Surrogate-model predictions

[surrogate HSE06] α-Ge, defect pair of a substitutional silver dopant and a substitutional zinc dopant: pairing energy (energy released on pairing) for neutral pair from neutral constituents = 1 eV
[ML-HSE06] diamond (C), defect pair of a substitutional beryllium dopant and a substitutional nickel dopant: pairing energy (energy released on pairing) for EF at the CBM = -2.18 eV
[estimated HSE06] rock-salt MgO, defect pair of a beryllium atom occupying a magnesium lattice site and a magnesium-site vacancy: pairing energy (energy released on pairing) for (Be_Mg-V_Mg)[1+] formed from Be_Mg[1+] + V_Mg[0] = 1.02 eV
[ML-predicted HSE06] cubic Sc2O3, defect pair of an arsenic atom occupying an oxygen lattice site and an iodine atom occupying an oxygen lattice site: pairing energy (energy released on pairing) for EF at midgap = 0.78 eV
[ML-estimated HSE06] corundum (Al2O3), defect pair of a niobium atom occupying an aluminum lattice site and a chromium interstitial defect: pairing energy (energy released on pairing) for (Nb_Al-Cr_i)[3+] formed from Nb_Al[2+] + Cr_i[1+] = -0.49 eV
[surrogate HSE06] alpha-quartz SiO2 [P3_221, #154], defect pair of an antimony atom occupying a silicon lattice site and an yttrium atom occupying a silicon lattice site: pairing energy (energy released on pairing) for (Sb_Si-Y_Si)[2+] formed from Sb_Si[1+] + Y_Si[1+] = 0.01 eV
[ML-predicted HSE06] zinc-blende GaAs, defect pair of a titanium atom occupying a gallium lattice site and a lithium interstitial defect: pairing energy (energy released on pairing) for (Ti_Ga-Li_i)[2+] formed from Ti_Ga[1+] + Li_i[1+] = -0.29 eV
[surrogate HSE06] romarchite (SnO), defect pair of a boron atom occupying a tin lattice site and a manganese interstitial defect: pairing energy (energy released on pairing) for (B_Sn-Mn_i)[1+] formed from B_Sn[1-] + Mn_i[2+] = 1.54 eV
[ML-HSE06] wurtzite AlN [P6_3mc, #186], defect pair of a barium atom occupying an aluminum lattice site and a gallium atom occupying an aluminum lattice site: pairing energy (energy released on pairing) for EF at the VBM = 0.12 eV
[estimated HSE06] cubic Y2O3 [Ia-3], Na on Y's site next to interstitial N: pairing energy (energy released on pairing) for (Na_Y-N_i)[0] formed from Na_Y[2-] + N_i[2+] = 2.11 eV
[estimated HSE06] hexagonal La2O3 [P-3m1], Zr on La's site next to interstitial Cu: pairing energy (energy released on pairing) for (Zr_La-Cu_i)[3+] formed from Zr_La[1+] + Cu_i[2+] = 0.25 eV
[estimated HSE06] zinc-blende BAs, defect pair of a niobium atom occupying a boron lattice site and a phosphorus atom occupying a boron lattice site: pairing energy (energy released on pairing) for (Nb_B-P_B)[0] formed from Nb_B[0] + P_B[0] = 0.43 eV